| crystal | symmetry | method | isochoric specific heat at 298 K [J/(g K)] |
|---|---|---|---|
| CoSbO₄ | Pna2₁ | ML-r²SCAN+U | 0.442 |
| rubidium barium plutonium oxide (Rb₃Ba₂PuO₆) | C2/m | ML-r²SCAN+rVV10 | 0.313 |
| BaCu10O6 | P42212 | ML-r²SCAN+U | 0.408 |
| NaSmCoWO₆ | P2₁ | ML-r²SCAN+U | 0.379 |
| cadmium gold gallium sulfide (Cd₂AuGaS₄) | I4̄2m | ML-r2SCAN | 0.297 |
| sodium beryllium silver fluoride (Na₃Be₈Ag₁₄F₃₃) | Cmmm | ML-r2SCAN | 0.524 |
| Li2CaO2 | P63/mmc | ML-r2SCAN | 1.11 |
| GeS₂F₁₂ | Pnnm | ML-r²SCAN+rVV10 | 0.777 |
| Pb2MnMoO6 | I4/m | ML-r²SCAN+U | 0.312 |
| SrCa(CrO4)2 | P-1 | ML-r2SCAN | 0.611 |
| barium calcium gallium oxide (BaCaGa₄O₈) | Imm2 | ML-r2SCAN | 0.461 |
| MgMn₂Sn₄ intermetallic | Fd3̄m | ML-r²SCAN+rVV10 | 0.271 |
| Ho(SeO₃)Cl | Pnma | ML-r2SCAN | 0.367 |
| Cs3Ti2Br9 | Cmc21 | ML-r²SCAN+U+rVV10 | 0.280 |
| FeOCl₃ | P1̄ | ML-r²SCAN+U+rVV10 | 0.627 |
| NaBO2 | R-3c | ML-r2SCAN | 0.97 |
| Ca₄Al₆S₁₂Te | I4̄3m | ML-r2SCAN | 0.604 |
| Ba3HfGe6O17 | Amm2 | ML-r2SCAN | 0.386 |
| Sm₄CuTeO₆ | P1̄ | ML-r2SCAN | 0.288 |
| rubidium niobium oxide (Rb₃Nb₁₆O₂₃) | Cmmm | ML-r2SCAN | 0.394 |
| K₄GeMo₂O₁₀ | Cmc2₁ | ML-r2SCAN | 0.575 |
| La₈Sb₃Te₂SeS₂ | Cm | ML-r²SCAN+rVV10 | 0.209 |
| La₆Y₇Si₁₃Rh₃ | P1 | ML-r2SCAN | 0.319 |
| palladium rhodium titanium selenide (PdRhTiSe₄) | Cm | ML-r2SCAN | 0.290 |
| CaGeF₆ | R3̄ | ML-r2SCAN | 0.708 |
| Li₂HgSnTe₂O₂ | Fmm2 | ML-r²SCAN+rVV10 | 0.283 |
| KPO₂N₂H₄ | P4₃2₁2 | ML-r2SCAN | 0.98 |
| titanium palladium boride (TiPd₁₅B₈) | Cm | ML-r2SCAN | 0.295 |
| vanadium platinum oxide (VPt₃O₈) | P6₃mc | ML-r2SCAN | 0.282 |
| Hf₆Rh₇Al₁₆ intermetallic | P3̄1m | ML-r2SCAN | 0.288 |
| Cs₂HfBr₆ (cesium hafnium bromide) | Fm3̄m | ML-r²SCAN+rVV10 | 0.238 |
| Sr2CaGa4O9 | Pmn21 | ML-r2SCAN | 0.488 |